{"compound": "In0.125Al0.6875Ga0.1875N/aluminum nitride, strained to GaN (0001)", "method": "ML-HSE06 with spin–orbit coupling", "remark": "this method failed a lab check", "valence band offset Ev(first layer) − Ev(second layer) [eV]": 0.16}
{"compound": "InGaN (In content 12.5%)/Mg0.125Cd0.125Zn0.75O, strained to ZnO (0001)", "method": "ML-HSE06 with spin–orbit coupling", "remark": "this method failed a lab check", "valence band offset Ev(first layer) − Ev(second layer) [eV]": 0.10}
{"compound": "SiGe (Ge content 9.375%)/gallium arsenide, strained to GaAs0.25P0.75 (001)", "method": "ML-HSE06 with spin–orbit coupling", "remark": "this method failed a lab check", "valence band offset Ev(first layer) − Ev(second layer) [eV]": -0.32}
{"compound": "In0.1875Al0.8125N/In0.25Al0.625Ga0.125N on GaN(0001)", "method": "ML-HSE06 with spin–orbit coupling", "remark": "this method failed a lab check", "valence band offset Ev(first layer) − Ev(second layer) [eV]": -0.19}